Crystal & Functional & Interfacial energy [J m⁻²] \\
\hline
Au3Cu/β-Ga2O3(-201) metal-semiconductor junction & ML-r2SCAN meta-GGA & 1.4 \\
Ta5Si3/AlGaN2(10-10) metal-semiconductor junction & ML-r2SCAN meta-GGA & 2.1 \\
AuCu/AlN(000-1) metal-semiconductor junction & ML-r2SCAN meta-GGA & 1.8 \\
YGa/CdZnTe2(001) metal-semiconductor junction & ML-r2SCAN meta-GGA & -0.7 \\
ErS/AlGaSb2(110) metal-semiconductor junction & ML-r2SCAN meta-GGA & 0.4 \\
Mo8P5/Si(110) metal-semiconductor junction, with In segregation & ML-r2SCAN meta-GGA & 1.2 \\
Zr3Au/AlGaN2(0001) metal-semiconductor junction & ML-r2SCAN meta-GGA & -0.4 \\
Ca2N/CdS(10-10) metal-semiconductor junction & ML-r2SCAN meta-GGA & -2.2 \\